Within ML-r2SCAN, crystalline HfWC₂ deposited on amorphous ZrO₂ (remark: a learned potential made the glass; this method failed a lab check) is found to have an effective metal work function of 3.90 eV.

ScV deposited on amorphous ZrO₂, with 4.5 O/nm² at the interface was studied in ML-r2SCAN (remark: a learned potential made the glass; this method failed a lab check), where its effective metal work function equals 3.50 eV.

Mg₃Au deposited on amorphous HfO₂ was studied in ML-r2SCAN (remark: a learned potential made the glass; this method failed a lab check), where its effective metal work function equals 3.33 eV.

Within ML-r2SCAN, Cr3Mn on amorphous HfO2 (remark: a learned potential made the glass; this method failed a lab check) is found to have an effective metal work function of 3.94 eV.

LaPt on amorphous Al2O3 with 4.5 O/nm² between them was studied in ML-r2SCAN (remark: a learned potential made the glass; this method failed a lab check), where its effective metal work function equals 3.59 eV.

Within ML-r2SCAN, crystalline TaTiN₂ deposited on amorphous SiO₂ (remark: a learned potential made the glass; this method failed a lab check) is found to have an effective metal work function of 4.79 eV.

Within ML-r2SCAN, Ir₃Ta deposited on amorphous Al₂O₃ (remark: a learned potential made the glass; this method failed a lab check) is found to have an effective metal work function of 4.66 eV.

Ag3Cr on amorphous HfSiO4 was studied in ML-r2SCAN (remark: a learned potential made the glass; this method failed a lab check), where its effective metal work function equals 4.18 eV.

BiFe on amorphous SiO2 was studied in ML-r2SCAN (remark: a learned potential made the glass; this method failed a lab check), where its effective metal work function equals 4.08 eV.

Within ML-r2SCAN, V3Cr on amorphous SiO2 (remark: a learned potential made the glass; this method failed a lab check) is found to have an effective metal work function of 3.93 eV.

crystalline HfZrN₂ deposited on amorphous ZrO₂ was studied in ML-r2SCAN (remark: a learned potential made the glass; this method failed a lab check), where its effective metal work function equals 3.63 eV.

Sb₃Au deposited on amorphous SiO₂ was studied in ML-r2SCAN (remark: a learned potential made the glass; this method failed a lab check), where its effective metal work function equals 4.31 eV.

Within ML-r2SCAN, crystalline Ti₃Ir deposited on amorphous ZrO₂ (remark: a learned potential made the glass; this method failed a lab check) is found to have an effective metal work function of 3.65 eV.

Within ML-r2SCAN, crystalline HfBeN₂ deposited on amorphous Al₂O₃ (remark: a learned potential made the glass; this method failed a lab check) is found to have an effective metal work function of 3.97 eV.

W₃Ti deposited on amorphous SiO₂ was studied in ML-r2SCAN (remark: a learned potential made the glass; this method failed a lab check), where its effective metal work function equals 3.97 eV.

Within ML-r2SCAN, crystalline Mo₃WN₄ deposited on amorphous HfO₂, with 7 O/nm² at the interface (remark: a learned potential made the glass; this method failed a lab check) is found to have an effective metal work function of 5.35 eV.

Within ML-r2SCAN, crystalline Ta3MoN4 on amorphous HfO2 with 4.5 O/nm² between them (remark: a learned potential made the glass; this method failed a lab check) is found to have an effective metal work function of 4.77 eV.

Within ML-r2SCAN, largely disordered Ru3Ga on amorphous ZrO2 with 7 O/nm² between them (remark: a learned potential made the glass; this method failed a lab check) is found to have an effective metal work function of 5.20 eV.

Within ML-r2SCAN, largely disordered BeTi deposited on amorphous ZrO₂ (remark: a learned potential made the glass; this method failed a lab check) is found to have an effective metal work function of 3.67 eV.

Be3V on amorphous SiO2 was studied in ML-r2SCAN (remark: a learned potential made the glass; this method failed a lab check), where its effective metal work function equals 3.89 eV.

Within ML-r2SCAN, crystalline HfC deposited on amorphous SiO₂ (remark: a learned potential made the glass; this method failed a lab check) is found to have an effective metal work function of 4.30 eV.

NbRu deposited on amorphous Al₂O₃ was studied in ML-r2SCAN (remark: a learned potential made the glass; this method failed a lab check), where its effective metal work function equals 4.08 eV.

Within ML-r2SCAN, Y₃Pt deposited on amorphous Al₂O₃, with 4.5 O/nm² at the interface (remark: a learned potential made the glass; this method failed a lab check) is found to have an effective metal work function of 3.26 eV.

Within ML-r2SCAN, largely disordered Pb₃Nb deposited on amorphous Al₂O₃, with 7 O/nm² at the interface (remark: a learned potential made the glass; this method failed a lab check) is found to have an effective metal work function of 4.76 eV.

CrHf on amorphous SiO2 was studied in ML-r2SCAN (remark: a learned potential made the glass; this method failed a lab check), where its effective metal work function equals 3.68 eV.

crystalline Pt₃Ta deposited on amorphous Al₂O₃, with 7 O/nm² at the interface was studied in ML-r2SCAN (remark: a learned potential made the glass; this method failed a lab check), where its effective metal work function equals 5.93 eV.

Within ML-r2SCAN, HfRh on amorphous ZrO2 (remark: a learned potential made the glass; this method failed a lab check) is found to have an effective metal work function of 3.81 eV.

Within ML-r2SCAN, crystalline Ru3Al on amorphous HfO2 with 7 O/nm² between them (remark: a learned potential made the glass; this method failed a lab check) is found to have an effective metal work function of 4.86 eV.

largely disordered PtY deposited on amorphous Al₂O₃ was studied in ML-r2SCAN (remark: a learned potential made the glass; this method failed a lab check), where its effective metal work function equals 3.40 eV.

Within ML-r2SCAN, crystalline MoN deposited on amorphous HfO₂, with 4.5 O/nm² at the interface (remark: a learned potential made the glass; this method failed a lab check) is found to have an effective metal work function of 5.09 eV.

Cr₃Rh deposited on amorphous ZrO₂, with 2 O/nm² at the interface was studied in ML-r2SCAN (remark: a learned potential made the glass; this method failed a lab check), where its effective metal work function equals 4.26 eV.

ZnTa₃ deposited on amorphous SiO₂ was studied in ML-r2SCAN (remark: a learned potential made the glass; this method failed a lab check), where its effective metal work function equals 4.02 eV.